Properties predicted by machine learning

Crystal, Symmetry, Theory, Remark, Largest sphere-integrated spin magnetic moment [μ_B]
Bi2F2Mn2OSr2, I4/mmm, ML-r2SCAN, -, 3.98
TiIrO4, P2/c, ML-r2SCAN+U, -, 0.41
Cu3Mo3S8Sm, I41/amd, ML-r2SCAN, 4f moments left out, 0.60
FeNi4Si3Y2, I4/mmm, ML-r2SCAN, -, 2.79